amorphous SiMgOxNy (Si:Mg = 80:20, O:N = 22:78) | ML-r2SCAN+rVV10 (remark: a learned potential made the glass) | E_form: -1.5 eV/atom
U4Tc7Si6 [Im-3m] | ML-r²SCAN | shear elastic modulus: 107 GPa
monolayer GaSe contacted by Ru (10-10) | ML-r2SCAN+rVV10 | unrelaxed W_sep: 1.2 J/m²
BaGa2Se3S (031) [Ama2] | ML-r²SCAN | ionization potential (IP): 5.7 eV
Ga2O3 (0001) [R-3c], from the bulk band edges | ML-r²SCAN | ionization potential (IP): 7.1 eV
amorphous Ge18S61Sb21 | an ML model of a learned potential | mass density: 3.4 g/cc
Au2Pt4Cu3 [C2/m] | ML-r²SCAN | Drude plasma energy ħΩ_p: 5.0 eV
Pnma SrTa2O6 (001)/P2/c ZnWO4 (110) heterojunction, fit 4 | ML-r2SCAN+rVV10 with HSE06 band edges | valence band lineup (SrTa2O6 measured from ZnWO4): 0.2 eV
IrLa–amorphous ZrO2 interface | ML-r²SCAN (remark: a learned potential made the glass) | rigid work of separation: 3.1 J/m²
amorphous Si0.48Zr0.39Y0.13O1.935 | ML-r2SCAN+rVV10 (remark: a learned potential made the glass) | mass density: 3.9 g/cc
Ir(001) on ZnTiO3(0001) (ilmenite structure) | ML-r2SCAN+rVV10 with HSE06 band edges | n-SBH: 2.3 eV
CuGaSiSe4 [I-4] | ML-r²SCAN | static dielectric constant ε0: 10
Li2CrO4 [Fd-3m] | ML-GGA-PBEsol | formation energy per atom: -2.0 eV/atom
amorphous Ge16Se75Te9 | ML-HSE (remark: a learned potential made the glass) | estimated energy gap excluding band tails: 2.1 eV
Ba3CdCa2W2O12 [P1] | ML-r²SCAN | conduction-band effective mass: 1.8 m₀
SrHgSe2 [P3m1] | ML-r2SCAN+rVV10 | bulk modulus B0: 43 GPa
CuZn on top of 3C-SiC (001) | ML-r2SCAN with HSE06 band edges (remark: this method failed a lab check) | n-SBH: 0.5 eV
Zn3Co11ReW3 [Fmm2] | ML-r2SCAN, from the Fermi surface | directionally averaged Drude plasma energy: 2.3 eV
RbRaYWO6 [F-43m] | ML-r²SCAN | bulk modulus B0: 144 GPa
BaLaScZrO6 [P2_1] | ML-HSE06, on the structure from r2SCAN | electronic contribution to the relative permittivity at the HSE06 level: 4.3
Hg2AsBr (110) [I-42d] | ML-r2SCAN+rVV10 | ionization potential (IP): 5.5 eV
Zr4Ti4Zn6CrMoO24 [R3m] | ML-r2SCAN+U | estimated bandgap energy: 1.2 eV
SrHfO3/PbHfO3 heterostructure, pseudomorphic on PrScO3(001) | an ML model of a dielectric-dependent hybrid+SOC (remark: this method failed a lab check) | valence band lineup (SrHfO3 measured from PbHfO3): -1.3 eV
Pd3AuB (310) [Pm-3m] | ML-r²SCAN | work function Φ: 4.8 eV